Approximate values from a learned model for materials that may not exist (not first-principles results)

At the ML-r²SCAN level, amorphous Te0.62P0.38 (remark: a learned potential made the glass) shows a static dielectric constant of 29.
According to ML-r²SCAN, amorphous La0.73Nb0.19Si0.08O1.73 (remark: a learned potential made the glass) has a static dielectric constant of 24.
At the ML-r²SCAN level, amorphous silicon zirconium oxynitride (Si0.86Zr0.14O0.898N0.735) (remark: a learned potential made the glass) shows a static dielectric constant of 8.
According to ML-r²SCAN, amorphous hafnium aluminum oxynitride (Hf0.9Al0.1O1.016N0.623) (remark: a learned potential made the glass) has a static dielectric constant of 23.
According to ML-r²SCAN, amorphous H0.28B0.26N0.24Sn0.22 (1.727 g/cm3) (remark: a learned potential made the glass) has a static dielectric constant of 11.
At the ML-r²SCAN level, amorphous silicon calcium aluminum oxynitride (Si0.63Ca0.28Al0.09O0.457N0.812) (remark: a learned potential made the glass) shows a static dielectric constant of 10.
At the ML-r²SCAN level, amorphous zirconium hafnium gallium oxynitride (Zr0.49Hf0.31Ga0.2O0.911N0.66) (remark: a learned potential made the glass) shows a static dielectric constant of 24.
At the ML-r²SCAN level, amorphous Si0.65W0.18P0.17O2.27 (remark: a learned potential made the glass) shows a static dielectric constant of 4.9.
According to ML-r²SCAN, amorphous tin indium gallium oxide (In/(Sn+In+Ga) = 0.37, Ga/(Sn+In+Ga) = 0.15) (remark: a learned potential made the glass) has a static dielectric constant of 15.
According to ML-r²SCAN, amorphous Ag93Sr7 oxide (remark: a learned potential made the glass) has a static dielectric constant of 18.
According to ML-r²SCAN, amorphous B93Ta7 oxide (remark: a learned potential made the glass) has a static dielectric constant of 4.3.
According to ML-r²SCAN, amorphous strontium niobium oxynitride (Sr0.87Nb0.13O0.797N0.266) (remark: a learned potential made the glass) has a static dielectric constant of 15.
At the ML-r²SCAN level, amorphous Si0.64B0.14O0.13H0.09 (2.481 g/cm3) (remark: a learned potential made the glass) shows a static dielectric constant of 16.
At the ML-r²SCAN level, amorphous Hf68F20C12 at 1.996 g/cm³ (remark: a learned potential made the glass) shows a static dielectric constant of 17.
At the ML-r²SCAN level, amorphous BCH (atomic ratio B:C:H = 59:34:7, 2.591 g/cm3) (remark: a learned potential made the glass) shows a static dielectric constant of 15.
At the ML-r²SCAN level, amorphous SiTiOx (Si:Ti = 54:46) (remark: a learned potential made the glass) shows a static dielectric constant of 9.
According to ML-r²SCAN, amorphous Ta0.46Sc0.37Hf0.17O2.04 (remark: a learned potential made the glass) has a static dielectric constant of 20.
According to ML-r²SCAN, amorphous gallium indium oxide (Ga0.54In0.46O1.5) (remark: a learned potential made the glass) has a static dielectric constant of 14.
According to ML-r²SCAN, amorphous Al0.61Hf0.33In0.06O1.67 (remark: a learned potential made the glass) has a static dielectric constant of 13.
According to ML-r²SCAN, amorphous S0.36Si0.28As0.23P0.13 (remark: a learned potential made the glass) has a static dielectric constant of 8.
At the ML-r²SCAN level, amorphous Sn0.71Zn0.2Nb0.09O1.85 (remark: a learned potential made the glass) shows a static dielectric constant of 15.
At the ML-r²SCAN level, amorphous Se0.4La0.31Ge0.21As0.08 (remark: a learned potential made the glass) shows a static dielectric constant of 23.
According to ML-r²SCAN, amorphous Ba0.52Al0.48O1.24 (remark: a learned potential made the glass) has a static dielectric constant of 13.
At the ML-r²SCAN level, amorphous Sn0.65Ge0.28S0.05Te0.02 (remark: a learned potential made the glass) shows a static dielectric constant of 29.
At the ML-r²SCAN level, amorphous aluminum silicon tantalum oxynitride (Al0.71Si0.2Ta0.09O0.898N0.528) (remark: a learned potential made the glass) shows a static dielectric constant of 10.
According to ML-r²SCAN, amorphous Nb73Se27 oxide (remark: a learned potential made the glass) has a static dielectric constant of 21.
At the ML-r²SCAN level, amorphous Y0.51Zr0.27Ta0.22O1.86 (remark: a learned potential made the glass) shows a static dielectric constant of 21.
At the ML-r²SCAN level, amorphous HfGeSiOx (Hf:Ge:Si = 79:16:5) (remark: a learned potential made the glass) shows a static dielectric constant of 16.
At the ML-r²SCAN level, amorphous TiSnOx (Ti:Sn = 53:47) (remark: a learned potential made the glass) shows a static dielectric constant of 20.
According to ML-r²SCAN, amorphous Ge21Ti24Te55 (remark: a learned potential made the glass) has a static dielectric constant of 24.
At the ML-r²SCAN level, amorphous Zr54Lu39Si7 oxide (remark: a learned potential made the glass) shows a static dielectric constant of 19.
According to ML-r²SCAN, amorphous Zr0.62Zn0.38O1.62 (remark: a learned potential made the glass) has a static dielectric constant of 21.